At the ML-r2SCAN meta-GGA level, MgCo$_2$In$_9$ in P6/mmm, hexagonal shows a plasma frequency of 3.41 eV.